ML estimates for known or invented materials (not first-principles results)

* InS₂Sc (C2/c, #15): ML-r2SCAN+rVV10 bulk modulus 46.8 GPa
* AlGaGeTi (P4/nmm, #129): ML-r2SCAN bulk modulus 111 GPa
* Be₂Si₆Sm₃Zn₄ (I4/mmm, #139): ML-PBEsol bulk modulus 92 GPa
* Al₆Cr₅Ru (P-3m1, #164): ML-r2SCAN+rVV10 bulk modulus 119 GPa
* o-CsCu₅S₃: ML-r2SCAN+D4 bulk modulus 42.1 GPa
* AsBa₃P (P2₁/c, #14): ML-r2SCAN+rVV10 bulk modulus 30.8 GPa
* Fe₅Ga₂Rh (P4/mmm, #123): ML-r2SCAN bulk modulus 168 GPa
* AlH₂O₁₀P₃ (P1, #1): ML-r2SCAN bulk modulus 51.9 GPa
* Sr₃Y (I4/mmm, #139): ML-r2SCAN bulk modulus 15.3 GPa
* CaCr₄O₁₆P₄ (P1, #1): ML-r2SCAN+U bulk modulus 86 GPa
* C2H5N3OS (P21/c): ML-r2SCAN+rVV10 bulk modulus 16.5 GPa
* As₄Fe₃Mo (Pm, #6): ML-r2SCAN bulk modulus 101 GPa